Machine-learning estimates, not calculations

Ge_int [+2] in SnO2 [P42/mnm] (rutile) was studied in ML-estimated HSE06, where its kinetic barrier to long-range diffusion equals 0.97 eV.